These calculated values have been blurred a little, so none is exact.

What does approximate HSE06 give for the trap depth Ec − Et (2+/+) of the Cu_i-S_O complex in monoclinic HfO2 (P21/c) (remark: a level of S_O–Cu_i may be missing)? 3.72 eV.
In the approximate HSE06 description of the P_Te-P_Te complex in sphalerite ZnTe, the trap depth Ec − Et (0/2-) is 1.94 eV.
The predicted trap depth Ec − Et (2+/+) for the S_C-S_C complex in diamond (C), using approximate HSE06, is 2.5 eV.
We report the approximate HSE06 trap depth Ec − Et (0/-) for the P_In-C_P complex in ZB InP as 0.09 eV.
Approximate HSE06 puts the trap depth Ec − Et (2-/3-) for the V_In-N_P complex in zinc-blende InP (remark: N_P–v_In can rearrange into a lower defect) at 0.50 eV.
Method: approximate HSE06; property: trap depth Ec − Et (+/0); structure: the Ge_Ga-Fe_Ga complex in beta-Ga2O3; value: about 0.83 eV.
In approximate HSE06, the trap depth Ec − Et (2+/0) associated with the F_O-F_O complex in alpha-quartz GeO2 (P3121) is 2.10 eV.
